These calculated values have been blurred a little, so none is exact

With approximate HSE06, we obtain for the Al-on-Hf substitution in the first coordination shell of a single La atom replacing Zr in Hf0.5Zr0.5O2 in hafnia's polar orthorhombic form, with Hf and Zr in alternate (001) planes (remark: the host may rearrange around Al_Hf–La_Zr(+1); a lower state of Al_Hf–La_Zr(+1) may be missing; Al_Hf–La_Zr can rearrange into a lower defect; the host may rearrange around La_Zr(+1)) an energy gain upon Al_Hf(0) + La_Zr(+1) → Al_Hf–La_Zr(+1) of 1.73 eV.
Calculations on a complex of a Mn_Ga substitution and a N interstitial in wurtzite GaN with approximate HSE06 yield a +1/0 level relative to the VBM of 1.1 eV.
With approximate HSE06, we obtain for Zr on Si's site next to a vacancy of Si in α-quartz SiO2 (remark: Zr_Si–v_Si can rearrange into a lower defect) a binding energy for Zr_Si(0) + v_Si(-1) → Zr_Si–v_Si(-1) of 4.07 eV.
Calculations on the Ge_Al-Ge_Al pair in wurtzite AlN with approximate HSE06 yield a thermodynamic charge transition level (+2/0) from the valence band of 4.41 eV.